Compound, Symmetry, Case, Functional, Surface energy per unit area [J/m2]
Hf5InTe4, Cmmm, (010) face, ML-r2SCAN+D4, 0.19